Estimated by a model fitted to DFT

compound; method; work of separation [J/m2]
P41212 SiO2(101) on F-43m BN(111)B; ML-r2SCAN+rVV10; 2.85